Surrogate-model predictions

| Compound | Space group | System | Theory | Remark | Result |
|---|---|---|---|---|---|
| polar orthorhombic HfO2 | - | B_Hf-Ni_i pair | surrogate HSE06 | - | binding energy for E_F pinned at mid-gap 1.77 eV |
| Ga2O3 | C2/m | La migration by the vacancy mechanism, β-phase, on Ga's site, paired with a vacancy of Ga, charge -3 | ML-predicted r2SCAN | - | hopping barrier for long-range diffusion 2.31 eV |
| HfZrO4 | Pc | phosphorus on the zirconium site beside a potassium atom occupying a hafnium site, an ordered alloy | ML-HSE06 | shallow levels aren't counted | -2/-4 level, VBM-referenced 4.88 eV |
| beta-Si3N4 | P63/m | In on the Si sublattice immediately neighbouring C substituting for N | ML-predicted HSE06 | - | binding energy (positive if they attract) (between neutral defects) 1.69 eV |
| tetragonal SrTiO3 | - | B occupying one Sr site as a nearest neighbour of the Li_Ti substitutional defect | surrogate HSE06 | shallow levels aren't counted | +1/0 level relative to the VBM 0.5 eV |
| Si2N2O | - | P on interstitial sites, q = +3, orthorhombic | surrogate r2SCAN | - | kinetic barrier to long-range diffusion 1.37 eV |
| bulk 2H-WSe2 | - | P(i) in charge state -1 | ML-predicted HSE06 | - | migration barrier 1.22 eV |
| zinc-blende InP | - | single As atom replacing In in the first coordination shell of an extra Ni atom between lattice sites | ML-estimated HSE06 | - | binding energy associated with As_In(+2) + Ni_i(0) → As_In–Ni_i(+2) 0.24 eV |
| silicon | - | +3 state of interstitially diffusing In | ML-predicted r2SCAN | - | kinetic barrier to long-range diffusion 1.22 eV |
| zinc-blende GaAs | - | nearest-neighbour configuration of the Ge_Ga substitutional defect and As on the Ga sublattice | ML-HSE06 | - | binding energy (positive if they attract) (As_Ga(+1) + Ge_Ga(+1) → As_Ga–Ge_Ga(+2)) -0.25 eV |
| Y3Al5O12 | - | 0 state of mobile interstitial Sn, garnet | surrogate HSE06 | - | kinetic barrier to long-range diffusion 0.71 eV |
| hexagonal La2O3 | - | Br on interstitial sites [-1] | ML-predicted r2SCAN | - | migration barrier 0.9 eV |
| w-AlN | - | Al on N's site next to S on N's site | estimated HSE06 | - | energy lowering upon pairing, Al_N(+2) + S_N(+1) → Al_N–S_N(+3) -0.63 eV |
| rock-salt MgO | - | interstitial K adjacent to the Sc_Mg substitutional defect | ML-HSE06 | - | binding energy (positive if they attract) (between neutral defects) 0.52 eV |
| zinc-blende AlAs | - | F on As's site next to S on As's site | surrogate HSE06 | - | neutral complex dissociation energy 0.99 eV |
| tetragonal rutile SnO2 | - | Ca_Sn-Ga_Sn pair | ML-HSE06 | shallow levels aren't counted | energy of the +1/0 transition below the conduction band bottom 2.4 eV |